Neural-network predictions for known or invented materials (not calculations).

Compound	Theory	Remark	Result
β-Al1.25Ga0.75O3/β-Al0.5Ga1.5O3 on β-Ga2O3(−201)	an ML model of a dielectric-dependent hybrid+SOC	this method failed a lab check	conduction-band edge of β-Al₀.₅Ga₁.₅O₃ above that of β-Al₁.₂₅Ga₀.₇₅O₃ -0.70 eV
β-Al₀.₂₅In₀.₂₅Ga₁.₅O₃/β-Al₁.₂₅In₀.₅Ga₀.₂₅O₃ heterojunction on a (−201) β-Al₁.₂₅In₀.₂₅Ga₀.₅O₃ substrate	an ML model of a dielectric-dependent hybrid+SOC	this method failed a lab check	conduction-band edge of β-Al₁.₂₅In₀.₅Ga₀.₂₅O₃ above that of β-Al₀.₂₅In₀.₂₅Ga₁.₅O₃ 0.51 eV
KTa0.25Nb0.75O3/Sr0.5Pb0.5HfO3 on SrTiO3(001)	an ML model of a dielectric-dependent hybrid+SOC	this method failed a lab check	conduction-band edge of Sr₀.₅Pb₀.₅HfO₃ above that of KTa₀.₂₅Nb₀.₇₅O₃ 1.80 eV
β-Al0.25Ga1.75O3/β-Al0.75In0.5Ga0.75O3 on β-Al0.75In0.25GaO3(001)	an ML model of a dielectric-dependent hybrid+SOC	this method failed a lab check	conduction-band edge of β-Al₀.₇₅In₀.₅Ga₀.₇₅O₃ above that of β-Al₀.₂₅Ga₁.₇₅O₃ -0.13 eV